These calculated values have been blurred a little, so none is exact.

Based on approximate HSE06 (Ansatz, unrelaxed, spin: True), the segregation energy relative to the bulk for B substituting for Si in plane 3 (site 1, 4 Si neighbors) at the a-Ti0.50Si0.50/Si interface, sample 5 is estimated at about -1.1 eV.
For the carbon–tin complex (C_{O}–Sn_{Si}) in low quartz (silicon(IV) oxide), approximate DFT-HSE06 gives the pair binding energy (positive if bound) for neutral defects as 0.60 eV.
Evaluating the three-dimensional diffusion barrier (upper limit) for interstitial carbon (C_{i}) diffusion in zirconium(IV) oxide (#14, monoclinic, q = -2) with approximate DFT-r2SCAN gives about 2.38 eV.
Within approximate HSE06+SOC, the conduction-band edge of Cd0.125Mg0.875S above that of ZnSe for ZnSe/Cd0.125Mg0.875S on ZnSe(001) comes to 0.15 eV.
The E(impurity in Ge) − E(impurity in Si) for a substitutional Bi impurity (Ge or Si site) at the Ge-on-Si(110) interface (1.59×10¹⁴ cm⁻²), according to approximate DFT-r2SCAN, is -0.15 eV.
The approximate DFT-r2SCAN number for the activation energy for diffusion of diffusion of rhodium-site gold via rhodium vacancies in elemental rhodium is 3.11 eV.
In approximate r2SCAN (VASP, relaxed, spin orbit: False), the change in electron Schottky barrier height associated with substitutional In on Si site 3 (1 Ni, 1 Ge and 3 Si neighbors) in plane 3 of the amorphous Ni0.50(Si,Ge)0.50/Si0.5Ge0.5 interface (sample 3) is 0.1 eV.
